Surrogate-model predictions for real and hypothetical materials

Q: What does ML-r2SCAN+rVV10 and r2SCAN give for Tl2Zn2S3 (C2/c)?
A: The total infrared intensity is 2331 km/mol.